Crystal, Symmetry, Functional, Result
KCd4As2P, P4/mmm, ML-r²SCAN shifted to the HSE06 gap, direct absorption onset at α = 1 μm⁻¹ 0.86 eV
Na3AuS, Pm-3m, ML-r²SCAN+rVV10, energy separation to the next conduction band 1.74 eV